Crystal, Space group, Case, Method, Remark, Result
CsCo2Sc2, I4/mmm, -, ML-r2SCAN, -, modulus of elasticity in shear 15 GPa
Fe2K2Rb4O5, "C2/m, #12", -, ML-PBEsol+U, without LO-TO splitting, highest Γ-point phonon frequency 655 cm-1
Mn5CoGe2, Amm2, -, ML-r2SCAN, -, formation energy -0.2 eV/atom
MoZn2O5, "Ama2, #40", -, ML-r2SCAN, -, static k value 10
"I-4 ZnAl2Se4(001) on Pm-3m TlCl(100), fit 2", -, -, ML-r2SCAN+rVV10 with HSE06 band edges, -, VBM of the film relative to the substrate 0.1 eV
Hf16N31, "Amm2, #38", -, ML-r2SCAN+U, -, formation energy -1.4 eV/atom
GaAlBaGeSe6, "P21/c, #14", -, ML-r2SCAN+rVV10, -, hole effective mass mp* 1.6 m_0
W5ScTh9N23, "C2/c, #15", -, ML-r2SCAN, -, modulus of elasticity in shear 68 GPa
amorphous P62Se21Te17, -, -, ML-r2SCAN+rVV10, a learned potential made the glass, energy of formation from the elements 0.1 eV/atom
P4/mmm Sr2Nb5O9(001) on Pmc21 AlInN2(100) [wurtzite (11-20)], -, -, ML-r2SCAN+rVV10, this method failed a lab check, interfacial work of separation 2.2 J/m2
"melt-quenched amorphous Hf-Sc-Al-O-N (cation ratio Hf:Sc:Al = 80:16:4, N/(N+O) = 0.44)", -, -, ML-r2SCAN+rVV10, a learned potential made the glass, energy of formation from the elements -2.8 eV/atom
(310) Ru2Ti3 surface, "P4132, #213", -, ML-r2SCAN, -, E_vac − EF 3.8 eV
ScAgSeS, "R3m, #160", -, ML-r2SCAN, -, electronic part of the relative permittivity at the r²SCAN level 8.0
Ga17As15, I-43m, -, ML-r2SCAN+rVV10, -, modulus of elasticity in shear 43 GPa
Al2CaBa2As4, "C2/m, #12", lithium on the calcium site, ML-r2SCAN+rVV10 with HSE06 band edges, further charges may be stable, (+/0) level relative to the valence band maximum 0.0 eV
"Ba0.5Ca0.5Zr0.25Sn0.75O3/Ba0.5Sr0.5ZrO3 heterojunction, coherently strained to (001)-oriented KTaO3", -, -, an ML model of a dielectric-dependent hybrid + spin-orbit coupling, this method failed a lab check, CBM of the second layer relative to the first layer 0.5 eV